Within ML-DFT-r2SCAN, La15YMg4 (P4/mmm) is found to have a visible light transmittance of a 10 nm film of 23 %. PtCu₂Pd intermetallic (I-4m2, No. 119) was studied in ML-DFT-r2SCAN, where its visible light transmittance of a 10 nm film equals 24 %. Within ML-DFT-r2SCAN, PNiRhZn₂ (I-4m2, No. 119) is found to have a visible light transmittance of a 10 nm film of 29 %. Within ML-DFT-r2SCAN, Sn2Ni2Ge (C2/c) is found to have a visible light transmittance of a 10 nm film of 17 %. Within ML-DFT-r2SCAN, TaNbCAs (P-6m2) is found to have a visible light transmittance of a 10 nm film of 24 %. Within ML-DFT-r2SCAN, Co2Rh2AsP (P4mm) is found to have a visible light transmittance of a 10 nm film of 22 %. Within ML-DFT-r2SCAN, ordered In₀.₅Ga₀.₅Ag₂AuSe₄ (I-42m, No. 121) is found to have a visible light transmittance of a 10 nm film of 74 %. MgTi₂V₄ intermetallic (R-3m, No. 166) was studied in ML-DFT-r2SCAN, where its visible light transmittance of a 10 nm film equals 19 %. VCoIr₆ intermetallic (P-6m2, No. 187) was studied in ML-DFT-r2SCAN, where its visible light transmittance of a 10 nm film equals 8.0 %. Within ML-r²SCAN+rVV10, the scandium zirconium antimonide Sc₄ZrSb₅ (Immm, No. 71) is found to have a visible light transmittance of a 10 nm film of 28 %. ZrCo₂BC (Cmcm, No. 63) was studied in ML-DFT-r2SCAN, where its visible light transmittance of a 10 nm film equals 19 %. Within ML-DFT-r2SCAN, the hafnium tin antimonide Hf₄SnSb₇ (Pm, No. 6) is found to have a visible light transmittance of a 10 nm film of 19 %. Nb2Mn3Ni (P63/mmc) was studied in ML-DFT-r2SCAN, where its visible light transmittance of a 10 nm film equals 16 %. Within ML-DFT-r2SCAN, ScZrPd₄Ga₂ intermetallic (P-6m2, No. 187) is found to have a visible light transmittance of a 10 nm film of 37 %. Within ML-DFT-r2SCAN, Mn₂Ni₂Al₃ intermetallic (C2/m, No. 12) is found to have a visible light transmittance of a 10 nm film of 25 %. Within ML-DFT-r2SCAN, the zirconium nickel arsenide ZrNi₂As₂ (I4/mmm, No. 139) is found to have a visible light transmittance of a 10 nm film of 26 %. Ta₄GeB (P4/mcc, No. 124) was studied in ML-DFT-r2SCAN, where its visible light transmittance of a 10 nm film equals 19 %. Ti4Te2C (Pbam) was studied in ML-DFT-r2SCAN, where its visible light transmittance of a 10 nm film equals 31 %. HfCo₂Al intermetallic (P4/mmm, No. 123) was studied in ML-DFT-r2SCAN, where its visible light transmittance of a 10 nm film equals 24 %. Within ML-r²SCAN+rVV10, the lanthanum manganese selenide La₆MnSe₅ (C2/m, No. 12) is found to have a visible light transmittance of a 10 nm film of 66 %. Within ML-DFT-r2SCAN, Nb3Mo8Ge (R3m) is found to have a visible light transmittance of a 10 nm film of 12 %. La₄SnTe₂Po (P2/m, No. 10) was studied in ML-r²SCAN+rVV10, where its visible light transmittance of a 10 nm film equals 50 %. Within ML-DFT-r2SCAN, Mg₃Ta₂Nb₂Ga₃ intermetallic (Fdd2, No. 43) is found to have a visible light transmittance of a 10 nm film of 21 %. Within ML-DFT-r2SCAN, Nb₅Al₄ intermetallic (P6₃/mcm, No. 193) is found to have a visible light transmittance of a 10 nm film of 21 %. Sr4Ca8HfV3 (R-3m) was studied in ML-DFT-r2SCAN, where its visible light transmittance of a 10 nm film equals 47 %. Cr₂RhIr intermetallic (Pmm2, No. 25) was studied in ML-DFT-r2SCAN, where its visible light transmittance of a 10 nm film equals 13 %. Within ML-DFT-r2SCAN, ScBiSb₄AsSe (P-1, No. 2) is found to have a visible light transmittance of a 10 nm film of 16 %. Ir3PtMn4 (P4/mmm) was studied in ML-DFT-r2SCAN, where its visible light transmittance of a 10 nm film equals 11 %. Hf₃N₂In (P6₃/mmc, No. 194) was studied in ML-DFT-r2SCAN, where its visible light transmittance of a 10 nm film equals 19 %. Li₄CaY₂Zn₂Pt₃ (P2/m, No. 10) was studied in ML-DFT-r2SCAN, where its visible light transmittance of a 10 nm film equals 38 %. Y₆Mn₂AlSb₂Ir₄ (R-3m, No. 166) was studied in ML-DFT-r2SCAN, where its visible light transmittance of a 10 nm film equals 29 %. the zinc iridium indium germanide Zn₂Ir₂In₃Ge (Cm, No. 8) was studied in ML-DFT-r2SCAN, where its visible light transmittance of a 10 nm film equals 27 %.